# Machine-learning estimates for real and hypothetical materials (not simulated directly)

K₅GeAs₃ in Pnma by ML-HSEsol (remark: without LO-TO splitting) -> highest zone-center phonon frequency 314 cm-1